Approximate values: calculated results with some random noise added.

Within the approximate r²SCAN with HSE06 band edges approximation, the p-type barrier height for Si(111) with an YSi overlayer, with segregated In (remark: this method failed its lab check) takes the value about 0.68 eV.
The approximate r2SCAN meta-GGA data give the free energy of solute segregation to grain boundaries for Ru in Rh at 550 K as 0.08 eV.
Within approximate HSE06 hybrid DFT, the E_bind for neutral pair from neutral constituents (positive = bound) for a Sc–C defect pair (Sc_Al–C_N) in wurtzite AlN (P6₃mc) comes to 0.95 eV.
Entry for 1L phosphorene contacted by ZrSiTe: approximate r²SCAN+rVV10 Wad (unrelaxed) = about 0.3 J m-2.
Turning to S on O's site next to Zr on Hf's site in monoclinic HfO2 (P21/c), the approximate r2SCAN meta-GGA metastable (+/0) defect level above the top of the valence band amounts to about 0.76 eV.
This section concerns H at an interstitial site (Hᵢ) in zircon-type HfSiO₄, whose (+/-) defect level below the bottom of the conduction band in approximate HSE06 hybrid DFT is about 2.4 eV.
Turning to vacancy-mediated Sn diffusion on the Ta sublattice in bcc Ta, the approximate r2SCAN meta-GGA solute-vacancy binding energy (positive when binding is favorable) amounts to about 0.33 eV.
The predicted (-/2-) defect level below the bottom of the conduction band for a Na–N defect pair (Na_Zn–N_O) in wurtzite ZnO (remark: at or just beyond a band edge in HSE06), using approximate HSE06 hybrid DFT, is about -0.37 eV.
In the case of a Si–S defect pair (Si_Al–S_N) in wurtzite AlN, the (2+/+) defect level above the top of the valence band from approximate HSE06 hybrid DFT is 4.38 eV.
The table lists the approximate r²SCAN+rVV10 with HSE06 band edges band offset CBM(film) − CBM(substrate) for Pnma Cd2GeAs4(001) on P41212 TeO2(100) as about -0.69 eV.
With exchange and correlation described by approximate HSE06 hybrid DFT, the energy of segregation to the interface from within GaSb for substitutional Cd on the Ga site at the InAs/GaSb(001) interface (1.33×10¹⁴ atoms/cm²) is about -0.08 eV.
We consider the P-doped Si₀.₅Ge₀.₅/a-Ti₀.₅₀(Si,Ge)0.50 junction (wide sample 4, dopant on Si site 3 in layer 5, 4 neighboring Si), for which the approximate HSE06 (VASP, unrelaxed) electron barrier height shift is -0.4 eV.
Evaluating the E_bind for neutral pair from neutral constituents (positive = bound) for a F–Cl defect pair (F_S–Cl_S) in molybdenite (MoS₂) (P6₃/mmc) with approximate HSE06 hybrid DFT gives 1.2 eV.
